Estimates for ideal, clean interfaces

estimated r2SCAN+rVV10 run on Pnma InSbS3(001) on Pnma BiCuS2(001) finished: work of separation = 0.3 J/m²
estimated r2SCAN+rVV10 run on rhombohedral RbErO2(0001) with a hexagonal NiSb(0001) overlayer (remark: this method failed a lab check: work of separation) finished: work of separation = 0.5 J/m²
estimated r2SCAN+rVV10 run on P-6m2 MoC(10-10) on Pm-3m HfIr3(100) finished: work of separation = 6.8 J/m²
estimated r2SCAN+rVV10 run on monoclinic MoO2(10-1) with a hexagonal TaGe2(0001) overlayer finished: work of separation = 1.8 J/m²
estimated r2SCAN+rVV10 run on tetragonal HfH2(101) with an orthorhombic Hf3AlN(010) overlayer finished: work of separation = 3.1 J/m²
estimated r2SCAN+rVV10 run on cubic ScPt(110) with a cubic Cu3Au(111) overlayer finished: work of separation = 2.9 J/m²
estimated r2SCAN+rVV10 run on rhombohedral B6As(0001) with a cubic VH2(111) overlayer (remark: this method failed a lab check: work of separation) finished: work of separation = 3 J/m²
estimated r2SCAN+rVV10 run on cubic MgSe2(100) with a tetragonal Ca4Sb2O(001) overlayer finished: work of separation = 0.7 J/m²
estimated r2SCAN+rVV10 run on rhombohedral TlErS2(0001) with a trigonal Pd3P2S8(0001) overlayer finished: work of separation = 0.2 J/m²
estimated r2SCAN+rVV10 run on interface between Ir(111) and B2O3(01−11) (remark: this method failed a lab check: a work of adhesion's change between two substrates) finished: work of separation = 0.5 J/m²
estimated r2SCAN+rVV10 run on I4/m Nb5Te4(100) on I-42d AgGaSe2(101) (remark: this method failed a lab check: work of separation) finished: work of separation = 0.3 J/m²
estimated r2SCAN+rVV10 run on tetragonal GdVO4(100) with a rhombohedral RbTbSe2(0001) overlayer finished: work of separation = 0.3 J/m²
estimated r2SCAN+rVV10 run on hexagonal MoP(10-10) with a cubic DyH2(111) overlayer finished: work of separation = 2.5 J/m²
estimated r2SCAN+rVV10 run on Pnma Pt3Ge2(001) on R-3m Sb2Te3(0001) (remark: this method failed a lab check: work of separation) finished: work of separation = 0.5 J/m²
estimated r2SCAN+rVV10 run on cubic Mg2Sn(110) with a cubic PtAl(110) overlayer (remark: this method failed a lab check: work of separation) finished: work of separation = 2.4 J/m²
estimated r2SCAN+rVV10 run on cubic AgCl(100) with a tetragonal K2UO4(001) overlayer finished: work of separation = 0.4 J/m²